Learned estimates of DFT results (not simulated directly):

At the ML-r²SCAN level, a neutral vacant Al site (Va<sub>Al</sub>) in Al2 Cu4 Ge1 S7 (P1) (Al-rich) shows a formation energy of 4.0 eV.

According to ML-r2SCAN+U, Al1 Bi2 Cr1 O6 (R3m) has a hole mass of 2.7 m_e.